# Learned estimates of DFT results for possibly hypothetical materials (not calculations)

Within ML-r2SCAN+rVV10, ZrC(100)/1L-InSe is found to have a unrelaxed work of separation of 0.5 J/m².

Within ML-r2SCAN meta-GGA, Sc2TaFe2 in Cmmm is found to have a phonon-limited resistivity at 300 K of 35 μΩ cm.

Within ML-r2SCAN meta-GGA, amorphous SiO2/HfO2 with an oxide layer of 75% Ba and 25% La (remark: a learned potential made the glass; this method failed a lab check; the HfO2 is largely crystalline) is found to have a threshold shift of -1.21 V.

orthorhombic ThS$_2$(100)/cubic Si(110), coincidence cell 3 was studied in ML-r2SCAN+rVV10 (remark: this method failed a lab check), where its work of separation equals 1.3 J/m².

the intermetallic La$_2$RuPt (110) surface in #123 was studied in ML-r2SCAN meta-GGA, where its surface energy equals 0.9 J/m2.

Within ML-r2SCAN with HSE06 band edges, the interface between CuAl$_2$ and GaAs(100) (remark: this method failed a lab check) is found to have an electron barrier of 0.6 eV.

Within ML-r2SCAN+rVV10 with HSE06 band edges, hexagonal YSi$_2$(11$\bar{2}$0)/orthorhombic Ag$_3$PSe$_4$(110) (remark: this method failed a lab check) is found to have an electron barrier of 0.4 eV.

Within ML-HSEsol, Tl2SBr4 in I4/mmm is found to have an estimated band gap of 2.3 eV.